Estimated by a model fitted to DFT

- W(110) on top of OsO₂(101): surrogate r2SCAN+rVV10 (remark: this method has passed no lab check, and failed one on pairs that react) interface separation energy 4.53 J/m2
- Zr₅Te₄(110)/cubic La₂O₃(110) junction: surrogate r2SCAN+rVV10 (remark: this method failed a lab check: work of separation) work of separation per unit area 1.08 J/m2
- Hf₂Te(001)/Cu(110) junction: surrogate r2SCAN+rVV10 work of separation per unit area 1.87 J/m2
- MnAs(101̄0)/Si(110) junction: surrogate r2SCAN+rVV10 (remark: this method failed a lab check: work of separation) work of separation per unit area 2.29 J/m2